1. ZnSrOS [C2]: ML-HSE06 predicted least direct gap with spin-orbit coupling 3.74 eV
2. AlAgTeS [Cc]: ML-r2SCAN+rVV10 predicted least direct gap with spin-orbit coupling 1.89 eV
3. GaScAc2O6 [P2_1/c]: ML-GW (G0W0 from r2SCAN) predicted least direct gap with spin-orbit coupling 6.79 eV
4. K2Y4Cr16O49 [P-1]: ML-HSE06 predicted least direct gap with spin-orbit coupling 2.34 eV
5. Cs8AlSn4Hg3 [P21/c]: ML-r2SCAN predicted least direct gap with spin-orbit coupling 0.60 eV
6. BaGeTe3 [P2_1/c]: ML-HSE06 predicted least direct gap with spin-orbit coupling 1.03 eV
7. V14Mo14PoO76 [R3]: ML-HSE06 predicted least direct gap with spin-orbit coupling 1.50 eV
8. PbSr2S4 [P2_1/m]: ML-GW (G0W0 from r2SCAN) predicted least direct gap with spin-orbit coupling 2.25 eV